crystal  symmetry  method  mh [m_e]
B6H6CdCl2N4  P2_1/c, #14  ML-r²SCAN+rVV10  3.4
barium indium nitride (Ba3In3N5)  P-1, #2  ML-DFT-r2SCAN  1.85
Na2LiGa6Te3P5  Pm  ML-DFT-r2SCAN  0.54
lead magnesium zinc oxide (PbMg7Zn24O32)  P1, #1  ML-DFT-r2SCAN  3.14
Co4Ni3MoSO15  P2_1, #4  ML-DFT-r2SCAN  15.5
RbSeS2  P1, #1  ML-r²SCAN+rVV10  1.48
barium copper gallium fluoride (BaCuGaF6)  C2, #5  ML-DFT-r2SCAN  28.1
Ti2IBr2Cl  P-1  ML-r²SCAN+U+rVV10  9.9
V2WO8  Cmm2  ML-r²SCAN+rVV10  2.30
Na3CaCuSiSb3  P2/c, #13  ML-DFT-r2SCAN  0.61
C10H28Cl4P4Si  P-1, #2  ML-r²SCAN+rVV10  11.7
zinc iron oxide (Zn3Fe2O5)  Immm, #71  ML-r²SCAN+U  5.3
C21H13BaNO4  P-1, #2  ML-r²SCAN+rVV10  10.0
indium silver cobalt chloride (In3AgCo2Cl8)  P-3m1, #164  ML-r²SCAN+U+rVV10  5.5
Rb3LaSb2O6  P-3m1  ML-DFT-r2SCAN  1.57
SrYO(GaO3)  Pnma, #62  ML-DFT-r2SCAN  2.86
BaCr2O4  Fd-3m  ML-DFT-r2SCAN  5.8
AgBTe2  I-42d, #122  ML-DFT-r2SCAN  0.42
magnesium bromide (MgBr3)  Pbam, #55  ML-r²SCAN+U  2.35
RaBa(O2)2  Pmma  ML-r²SCAN+rVV10  2.53
barium iridium sulfide (BaIrS3)  Pnma, #62  ML-r²SCAN+rVV10  2.28
RaSi2S5  Fd-3m  ML-r²SCAN+rVV10  2.02
mercury zinc selenide (HgZnSe2)  I-42d, #122  ML-r²SCAN+rVV10  0.61
silver bismuth oxide (AgBiO2)  P6_3/mmc, #194  ML-DFT-r2SCAN  1.40
Fe2TaAl  Fm-3m  ML-DFT-r2SCAN  0.62
Rb2KAlBr6  Fm-3m  ML-r²SCAN+rVV10  2.05
calcium lanthanum nitride (Ca3LaN3)  Cmcm, #63  ML-DFT-r2SCAN  0.96
CsRb2LiThCoSe5  Pm  ML-r²SCAN+rVV10  4.1
RbBaNb3ZnO10  P4/mmm  ML-DFT-r2SCAN  2.15
Cs3VF6  P21/c  ML-r²SCAN+U+rVV10  46
RbYH10C16Cl2O6  R3m  ML-r²SCAN+rVV10  3.5
BaSrOF2  Pban, #50  ML-r²SCAN+rVV10  4.3